Machine-learning estimates, not calculations

At the ML-HSE level, N on O's site next to Ni on Hf's site in HfO2 [Pca21] (remark: shallow levels aren't counted) shows a transition level ε(4-/3-) measured down from the CBM of 0.79 eV.